These calculated values have been blurred a little, so none is exact

Within approximate HSE06, the Sc_Si-V_Si complex in 4H-SiC (P63mc) (remark: Sc_Si–v_Si(-1) can rearrange into a lower defect; Sc_Si–v_Si(-2) can rearrange into a lower defect; Sc_Si–v_Si can rearrange into a lower defect) is found to have an energy of the -1/-2 transition below the conduction band bottom of 1.34 eV.
Within approximate HSE06, Ca in place of one Al atom next to N at an O site in α-Al2O3 (remark: Ca_Al–N_O(+4) can rearrange into a lower defect; Ca_Al–N_O(+4) may not be converged; the host may rearrange around Ca_Al–N_O(+2); the host may rearrange around Ca_Al–N_O(+4)) is found to have a +4/+2 level, VBM-referenced of 0.3 eV.
Ge on Al's site next to Hf on Al's site in wurtzite AlN was studied in approximate HSE06, where its ε(0/-1) − E_V equals 4.81 eV.
Nb on the Zr site next to Y replacing a Zr atom in monoclinic ZrO2 was studied in approximate HSE06, where its transition level above valence band (+1/0) equals 0.46 eV.
Within approximate HSE06, Sn on the Hf sublattice paired with one W atom in place of a host Hf atom at nearest-neighbour distance in monoclinic HfO2 is found to have a binding energy (positive if they attract) (Fermi level at the host's own trapped hole's level) of 0.7 eV.
Li on Ga's site next to Li on Ga's site in wurtzite GaN was studied in approximate HSE06 (remark: the host may rearrange around Li_Ga–Li_Ga(0)), where its binding energy of the pair in charge state 0 equals 2.3 eV.
The nearest-neighbour pair of one Pt atom in place of a host Si atom and one C atom in an interstitial position in c-Si was studied in approximate HSE06 (remark: Pt_Si–C_i can rearrange into a lower defect), where its energy released by the reaction Pt_Si(-1) + C_i(0) → Pt_Si–C_i(-1) equals 1.87 eV.